# ML estimates for real and hypothetical materials (not first-principles results)

Formula; Symmetry; Method; Result
YPtZn2; Cmcm; ML-DFT (r2SCAN); modulus of hydrostatic compression 103 GPa
WCrFeMg; F-43m; ML-DFT (r2SCAN); CIE L* 78.9
RuMg3B8C8; P2; ML-DFT (r2SCAN); V/N 9.15 Å^3/atom
Tl(0001) on SnO2(100) (rutile structure); -; ML-r2SCAN+rVV10; interfacial spacing d 2.13 Å